Machine-learning estimates, not calculations

We ran ML-estimated r2SCAN on the Sn_Si-V_Si pair in charge state -1 in SiC (4H) and found that its activation energy for migration is 3.87 eV.
When Ti atom at an interstitial site in the +2 charge state in bulk 2H-WSe2 is calculated with surrogate r2SCAN, the rate-limiting migration barrier is 1.5 eV.
When the Mo interstitial carrying total charge +3 in Ga2O3 (β-phase) is calculated with ML-predicted HSE06, the energy barrier for diffusion (excluding formation) is 1.47 eV.
When Fe_i carrying total charge +1 in SnO2 (rutile) is calculated with surrogate r2SCAN, the kinetic barrier to long-range diffusion is 0.31 eV.
We ran ML-estimated r2SCAN on the +2 state of Se_O–V_O pair in rutile TiO2 and found that its diffusion barrier is 1.83 eV.
We ran surrogate r2SCAN on Mo migration by the vacancy mechanism in NiSi in Pnma (orthorhombic, on Si's site, paired with a vacancy of Si) and found that its activation energy for migration is 1.75 eV.
We ran surrogate r2SCAN on Mg substituting Si and migrating via a Si vacancy, q = -1 in Si (diamond-cubic) and found that its migration barrier is 1.85 eV.
When diffusing Pd interstitials, q = +1 in polar orthorhombic HfO2 is calculated with ML-estimated r2SCAN, the migration energy is 1.72 eV.
When diffusing Mn interstitials with charge 0 in SnO in P4/nmm (tetragonal) is calculated with estimated HSE06, the long-range migration barrier is 0.62 eV.
We ran ML-r2SCAN on Ga migration by the vacancy mechanism in ZrO2 in P42/nmc (tetragonal, on Zr's site, paired with a vacancy of Zr, charge -5) and found that its migration barrier is 2.5 eV.
When the +3 state of diffusing Lu interstitials in rhombohedral LiTaO3 is calculated with ML-r2SCAN, the rate-limiting migration barrier is 2.75 eV.
We ran estimated HSE06 on Be_Sc with a neighbouring V_Sc in the -4 charge state in Sc2O3 in Ia-3 (bixbyite) and found that its energy barrier for diffusion (excluding formation) is 2.12 eV.